Estimates, from a fitted model

Columns: ML-estimated elastic stiffness c_13 [GPa]; ML-estimated characteristic Debye temperature [K]; ML-estimated average volume per atom [Å³]; ML-estimated temperature of fusion [K]
hexagonal Ca1 Sn2 [No. 194], 23.7 230 29 1073
TaVCu2GeO9, 78 390 12.8 1539
Br1 Cd1 F1, 26.7 200 20 963
Cr2 Ge1 O8, 22.6 370 13.7 795
In0.94Sc0.06N, 107 390 15.3 1687
Cl14 Fe1 Ti3, 7.5 180 26 454
Zn2TiTe4, 18.9 190 28 1104
B2 Cr5 Sn1, 90 530 11.4 1776
Al1 Ge3 N5, 100 650 11.8 1812
Gd1 Hg2, 53 170 24 1275
Hf2 N1, 112 350 15.3 2890
Cd2 Cu1, 48.9 240 18.1 733
hexagonal Si3.32In0.68 [No. 194], 49.8 410 21 1053
Ba6 K2 O17 P2 Sb2, 44.8 340 15.7 1798
Ga1 Na1 Se2, 18.9 210 24 1042
Mg1 O6 Pb1 Pr2, 92 390 13.2 1949
SrH2O2, 10.4 340 12.0 1016
Mn3.3Sn0.7, 34.8 330 14.6 1327
N4 Se3, 10.5 170 19.2 375
Mg0.97Zn0.03O2H2, 9.2 580 8.2 999
C2 O11 Rb2 W2, 27.0 310 14.5 1072
Ca2TiO4, 87 610 12.3 2140
Na0.42Li0.58AuF6, 16.7 230 12.8 547